# Neural-network predictions (not simulated directly)

We ran ML-r2SCAN meta-GGA on a (0001)-oriented surface of Sr<sub>3</sub>MnTe<sub>4</sub> in R-3m and found that its surface energy is 0.41 J/m2.
We ran ML-r2SCAN meta-GGA on a (1 3 1)-oriented surface of Y<sub>2</sub>Mg<sub>6</sub>PdAu<sub>2</sub> in C2/m and found that its surface energy is 0.97 J/m2.
When the (011) surface of Sc3Si2Te in Immm is calculated with ML-r2SCAN+rVV10, the surface energy is 0.96 J/m2.
We ran ML-r2SCAN meta-GGA on the (10-10) surface of Nb2Te in P-31m and found that its surface energy is 0.83 J/m2.